Calculated results with some random noise added

monoclinic HfO2 [P21/c], niobium in place of one hafnium atom next to zirconium at a hafnium site; approximate HSE06; binding energy (Fermi level at the conduction band's bottom) -0.19 eV
α-Al2O3, nearest-neighbour configuration of Zr at a site normally held by Al and a single Si atom replacing Al; approximate HSE06; binding energy of the pair in charge state 0 2.23 eV